Estimates, from a fitted model

The ML-estimated linear coefficient of thermal expansion of Ti2SmClO5 (room temperature) is 5.2 10⁻⁶ K⁻¹.
pretty sure the ML-estimated α_L of Rh2SO6 is 7.4 10⁻⁶/K
Summary
CsLuTa2Cr2O13
ML-estimated linear thermal expansion coefficient: 7.6 ppm/°C
CaSeH2O5 (Pbca, orthorhombic) has an ML-estimated linear thermal expansion coefficient that is 22.7 10⁻⁶/K.
"Lu1.95Yb0.05O3","ML-estimated linear thermal expansion coefficient","8.6 10⁻⁶/K"